Machine-learning estimates, not calculations

surrogate HSE06 predicts that interstitial Cl next to interstitial K in β-Ga2O3 [C2/m] has a binding energy Eb for Fermi level at the host's own trapped hole's level (energy cost of separating the pair) of -0.07 eV.
ML-HSE06 predicts that the hydrogen-manganese pair (H_i–Mn_i) in silicon-I (remark: shallow levels aren't counted) has a trap level Et − Ev (0/+1) of 0.67 eV.
ML-HSE06 predicts that As on Hf's site next to Nb on Hf's site in monoclinic HfO2 [P21/c] (remark: shallow levels aren't counted) has a trap level Et − Ev (-2/-1) of 4.63 eV.
ML-predicted HSE06 predicts that the phosphorus-fluorine pair (P_O–F_i) in cubic yttria [Ia-3, cubic] has a binding energy Eb for P_O (q = +1) + F_i (q = -1) -> (P_O-F_i) (q = 0) (energy cost of separating the pair) of 1.55 eV.
ML-estimated HSE06 gives the arsenic-vacancy pair (As_N–V_Al) in wurtzite aluminum nitride [P6_3mc, hexagonal] a binding energy Eb for As_N (q = +1) + V_Al (q = 0) -> (As_N-V_Al) (q = +1) (energy cost of separating the pair) of 5.39 eV.
estimated HSE06 gives the nitrogen-scandium pair (N_O–Sc_Si) in low quartz (silicon dioxide) a binding energy Eb for N_O (q = 0) + Sc_Si (q = -1) -> (N_O-Sc_Si) (q = -1) (energy cost of separating the pair) of -0.14 eV.
ML-r²SCAN predicts that diffusion of carbon-site tungsten via carbon vacancies in 3C-silicon carbide (charge state -1) has a migration barrier of 4.41 eV.
ML-HSE06 gives the germanium-cobalt pair (Ge_Zr–Co_i) in m-zirconium dioxide a binding energy Eb for Ge_Zr (q = 0) + Co_i (q = +3) -> (Ge_Zr-Co_i) (q = +3) (energy cost of separating the pair) of 0.78 eV.
ML-estimated r²SCAN predicts that diffusion of oxygen-site arsenic via oxygen vacancies in θ-aluminum oxide (charge state -1) has a migration barrier of 4.2 eV.
surrogate HSE06 predicts that the oxygen-nickel pair (O_Ti–Ni_i) in anatase titania has a binding energy Eb for O_Ti (q = 0) + Ni_i (q = 0) -> (O_Ti-Ni_i) (q = 0) (energy cost of separating the pair) of 1.6 eV.
ML-predicted HSE06 gives the lithium-phosphorus pair (Li_Mg–P_O) in periclase (magnesia) (remark: shallow levels aren't counted) a trap level Et − Ev (-1/0) of 2.85 eV.
ML-predicted HSE06 predicts that Be migration by the interstitial mechanism in Sc2O3 [Ia-3] (bixbyite, charge +2) has a migration barrier of 1.69 eV.